Surrogate-model predictions

Compound	Theory	Remark	Work of separation [J/m²]
film of hexagonal MoTe2(0001) on cubic BaS(100)	ML-estimated r2SCAN+rVV10	-	0.38
Be(0001) on top of Ta-terminated Ta2N(10−11)	ML-estimated r2SCAN+rVV10	this method has passed no lab check, and failed one on pairs that react	3.95
film of hexagonal BaAg5(10-10) on tetragonal CdSnP2(101)	ML-estimated r2SCAN+rVV10	this method failed a lab check: work of separation	1.58
film of tetragonal Nb3B2(100) on tetragonal Hf2Si(101)	ML-estimated r2SCAN+rVV10	-	4.16
film of tetragonal SrGa4(101) on cubic Fe3O4(110)	ML-estimated r2SCAN+rVV10	-	1.45
film of monoclinic SrGeO3(10-1) on rhombohedral Ca2AsI(0001)	ML-estimated r2SCAN+rVV10	-	0.55
film of rhombohedral Sb2TeSe2(0001) on rhombohedral NiBr2(0001)	ML-estimated r2SCAN+rVV10	-	0.24
film of cubic HoTl(110) on cubic GeTe(110)	ML-estimated r2SCAN+rVV10	this method failed a lab check: work of separation	1.44
film of hexagonal K3Bi(10-11) on rhombohedral Tl2O(0001)	ML-estimated r2SCAN+rVV10	-	0.43
P63/mmc Mg(10-10) on Pnma NdGaO3(110)	ML-estimated r2SCAN+rVV10	this method failed a lab check: work of separation	1.52
P6/mmm VB2(10-12) on Fm-3m GeTe(111)	ML-estimated r2SCAN+rVV10	this method failed a lab check: work of separation	2.39
Ba(110) on CaTiO3(100) (orthorhombic perovskite structure)	ML-estimated r2SCAN+rVV10	this method failed a lab check: a work of adhesion's change between two substrates	1.03
RuAl(110) on top of Ti-terminated Ti3AlC2(0001)	ML-estimated r2SCAN+rVV10	this method has passed no lab check, and failed one on pairs that react	4.9
P63mc MoN(10-10) on Pm-3m Ni3Ge(100)	ML-estimated r2SCAN+rVV10	-	4.36
film of cubic ZrOS(100) on tetragonal AgLaOS(102)	ML-estimated r2SCAN+rVV10	-	1.57
film of tetragonal Zr3GeO8(001) on MoSi2-type OsAl2(001)	ML-estimated r2SCAN+rVV10	-	2.27